Machine-learning estimates, not calculations

* C (Fd-3m), In_C-N_C complex: surrogate HSE06 (remark: shallow levels aren't counted) transition level above valence band (0/-1) 4.72 eV
* θ-Al2O3 (C2/m), nitrogen substituting for oxygen paired with silicon at an oxygen site: surrogate HSE06 (remark: shallow levels aren't counted) transition level above valence band (+3/+1) 2.54 eV
* HfZrO4 (Pc), P on the Zr sublattice and a vacancy left by a missing Zr atom on neighbouring sites, an ordered alloy: ML-predicted HSE06 (remark: shallow levels aren't counted) transition level above valence band (0/-1) 1.65 eV
* bixbyite In2O3, N on O's site next to interstitial Co: surrogate HSE06 (remark: shallow levels aren't counted) position of the +4/+2 level above the VBM 0.63 eV
* sinoite (Si2N2O), magnesium at a silicon site paired with an oxygen interstitial: ML-predicted HSE06 (remark: shallow levels aren't counted) (+1/0) level measured from the valence band maximum 0.66 eV
* alpha-quartz SiO2 (P3221), 1NN complex of Mg occupying one Si site with a single O interstitial: surrogate HSE06 (remark: shallow levels aren't counted) +1/0 charge-state transition energy above the VBM 1.37 eV
* monoclinic HfO2, one P atom in place of a host Hf atom in the first coordination shell of substitutional Ta on the Hf site: estimated HSE06 (remark: shallow levels aren't counted) transition level above valence band (-3/-4) 5.6 eV
* sphalerite-type CdTe, carbon at a cadmium site next to fluorine replacing a tellurium atom: ML-HSE06 (remark: shallow levels aren't counted) energy of the +1/-1 transition above the valence band top 1.35 eV
* HfSiO4 (I41/amd), nearest-neighbour pair of the P_O substitutional defect and Ga on the Hf sublattice: ML-predicted HSE06 (remark: shallow levels aren't counted) energy of the +4/+2 transition above the valence band top 1.98 eV
* β-Ga2O3, Sn_Ga-Cu_i pair: estimated HSE06 (remark: shallow levels aren't counted) thermodynamic +3/+2 level above the valence band 1.44 eV
* wurtzite AlN, interstitial Co next to interstitial Mn: ML-predicted HSE06 (remark: shallow levels aren't counted) +2/+1 level, VBM-referenced 2.7 eV
* diamond cubic Si, Ag-on-Si substitution immediately neighbouring substitutional Ag on the Si site: ML-predicted HSE06 (remark: shallow levels aren't counted) thermodynamic charge transition level (+1/0) from the valence band 0.08 eV
* wurtzite GaN (P63mc), S on N's site next to interstitial Cr: surrogate HSE06 (remark: shallow levels aren't counted) ε(+4/+3) referenced to the valence band edge 0.09 eV
* β-Si3N4, Be on Si's site next to Si on N's site: ML-predicted HSE06 (remark: shallow levels aren't counted) ε(+2/+1) above the valence band maximum 1.42 eV
* molybdenite (MoS2) (P63/mmc), complex of a Be atom occupying a Mo site and Sr in place of one Mo atom: estimated HSE06 (remark: shallow levels aren't counted) 0/-1 level relative to the VBM 0.43 eV
* monoclinic ZrO2, complex of In at a Zr site and a Ni atom at an interstitial site: ML-predicted HSE06 (remark: shallow levels aren't counted) ε(+2/+1) − E_V 1.16 eV